Estimates from a network trained on simulations for possibly hypothetical materials (not first-principles results):

- amorphous Si55Mg45 oxide: ML-r2SCAN (remark: a learned potential made the glass) predicted E_g including tail states 4.30 eV
- a-Si0.44Sr0.45Ta0.11OxNy (N/(N+O) = 0.15): ML-HSE06 (remark: a learned potential made the glass) predicted E_g including tail states 4.37 eV
- amorphous Sb73Sc14Y13 oxynitride with 5% N: ML-r2SCAN (remark: a learned potential made the glass) predicted E_g including tail states 2.56 eV
- a-Mg0.55Si0.45OxNy (N/(N+O) = 0.39): ML-HSE06 (remark: a learned potential made the glass) predicted E_g including tail states 3.94 eV
- a-Si0.87Sc0.09Sr0.04OxNy (N/(N+O) = 0.26): ML-HSE06 (remark: a learned potential made the glass) predicted E_g including tail states 4.46 eV
- a-Si0.81Sc0.13Mg0.06OxNy (N/(N+O) = 0.15): ML-r2SCAN (remark: a learned potential made the glass) predicted E_g including tail states 3.57 eV
- a-Ge25Sb15Ta6Te54: ML-r²SCAN+D3 (remark: a learned potential made the glass) predicted band gap excluding tail states 1.01 eV
- amorphous As24Te15Se61: ML-HSE06 (remark: a learned potential made the glass) predicted band gap excluding tail states 1.90 eV
- a-Ge26S12Se45Si17: ML-HSE06 (remark: a learned potential made the glass) predicted band gap excluding tail states 2.33 eV
- a-Si0.47Ta0.43Al0.1OxNy (N/(N+O) = 0.12): ML-r2SCAN (remark: a learned potential made the glass) predicted E_g including tail states 3.02 eV
- a-As37Ge16Se8Te39: ML-HSE06 (remark: a learned potential made the glass) predicted band gap excluding tail states 1.47 eV
- a-Si0.48La0.35Sr0.17O1.655: ML-r2SCAN (remark: a learned potential made the glass) predicted E_g including tail states 4.46 eV
- a-Si0.57Sc0.27Al0.16O1.785: ML-HSE06 (remark: a learned potential made the glass) predicted E_g including tail states 5.62 eV
- a-Ge31Se62Si7: ML-r²SCAN+D3 (remark: a learned potential made the glass) predicted band gap excluding tail states 1.70 eV
- amorphous Si49Ta36Sc15 oxynitride with 31% N: ML-r2SCAN (remark: a learned potential made the glass) predicted E_g including tail states 2.71 eV
- amorphous Si61Mg32La7 oxide: ML-r2SCAN (remark: a learned potential made the glass) predicted E_g including tail states 4.33 eV